Estimates, from a fitted model

For each compound: ML-estimated elastic constant C33 [gigapascals]; ML-estimated temperature of fusion [K]
PrP2BiO8: 157 1470
ZrSn3: 156 1323
EuCuGe3: 121 1084
TlCoF6: 77 751
Ti0.96Mn0.04B1.97: 445 3303
MnCdMo3O8: 216 1507
MgPt2 (P6_3/mmc): 287 1805
K2MgSnSb2F18: 39.6 792